Surrogate-model predictions

- film of Ce(111) on NiGe(011): estimated r²SCAN+rVV10 (remark: this method has passed no lab check, and failed one on pairs that react) work of separation 3.1 J/m²
- tetragonal V3B2(100)/bcc Nb(110) junction: estimated r²SCAN+rVV10 work of separation 5.34 J/m²
- orthorhombic NiGe(001)/rhombohedral RbErO2(10-14) junction: estimated r²SCAN+rVV10 (remark: this method failed a lab check: work of separation) work of separation 1.13 J/m²
- A15 Cr3Si(100)/cubic VN(100) junction: estimated r²SCAN+rVV10 work of separation 2.91 J/m²
- orthorhombic SrSn(111)/cubic SrTiO3(110) junction: estimated r²SCAN+rVV10 (remark: this method failed a lab check: work of separation) work of separation 1.32 J/m²
- marcasite-type NiSb2(010)/λ-NdBO3(100) junction: estimated r²SCAN+rVV10 (remark: this method failed a lab check: work of separation) work of separation 0.69 J/m²
- tetragonal ZrH2(112)/fcc Pd(111) junction: estimated r²SCAN+rVV10 work of separation 3.86 J/m²
- film of K(110) on RhSi(110): estimated r²SCAN+rVV10 (remark: this method has passed no lab check, and failed one on pairs that react) work of separation 1.28 J/m²
- fcc Co(100)/cubic LuS(100) junction: estimated r²SCAN+rVV10 work of separation 2.15 J/m²
- I4/mmm Pt2Si(101) on Fm-3m Co2FeAl(111): estimated r²SCAN+rVV10 work of separation 4.21 J/m²
- tetragonal Sr4P2O(001)/trigonal SiO2(10-11) junction: estimated r²SCAN+rVV10 work of separation 2.24 J/m²
- P63/mcm Sc5Si3(10-10) on Fd-3m SrPd2(110): estimated r²SCAN+rVV10 work of separation 3.32 J/m²
- tetragonal TiAlN2(001) [rock salt (100)]/trigonal Sc2C(0001) junction: estimated r²SCAN+rVV10 work of separation 2.4 J/m²
- cubic ZrN(100)/orthorhombic AuSn4(010) junction: estimated r²SCAN+rVV10 work of separation 1.4 J/m²
- film of Cd(0001) on TiSi(110): estimated r²SCAN+rVV10 (remark: this method has passed no lab check, and failed one on pairs that react) work of separation 1.43 J/m²
- fcc Ac(110)/L21 Co2FeAl(110) junction: estimated r²SCAN+rVV10 work of separation 2.56 J/m²